Learned estimates of DFT results:

ZnMgSe (Zn fraction 0.1875)/Al0.1875Ga0.8125As0.1875N0.8125 interface, (001) orientation, at the in-plane lattice constant of GaAs by ML-HSE06+SOC (remark: this method failed a lab check) => E_c(Al0.1875Ga0.8125As0.1875N0.8125) - E_c(Zn0.1875Mg0.8125Se) -0.24 eV